HgZnS2 (P63/mmc) by ML-r²SCAN -> electron polaron binding 15 meV
Sr2Y3Ti2O8F5 (Pba2) by ML-r²SCAN -> electron polaron binding 363 meV
SrAg2GeSe4 (I222) by ML-r2SCAN+rVV10 and r2SCAN -> electron polaron binding 16 meV
LiBO2 (I-42d) by ML-r²SCAN -> electron polaron binding 239 meV
Cs2B6O9F2 (Cc) by ML-r²SCAN -> electron polaron binding 177 meV
Sr2Mg2P2O (I4/mmm) by ML-r²SCAN -> electron polaron binding 41 meV
Sr4Mg3H14 (P-62m) by ML-r²SCAN -> electron polaron binding 243 meV
Ca2SiB2O7 (P-421m) by ML-r²SCAN -> electron polaron binding 192 meV
ZnLu2Te4 (I-4) by ML-r2SCAN+rVV10 and r2SCAN -> electron polaron binding 17 meV
LiH2AsO4 (Pna21) by ML-r²SCAN -> electron polaron binding 194 meV
BeCd2ZnSe4 (I-4) by ML-r2SCAN+rVV10 and r2SCAN -> electron polaron binding 12 meV
Sr2PN3 (P-1) by ML-r²SCAN -> electron polaron binding 115 meV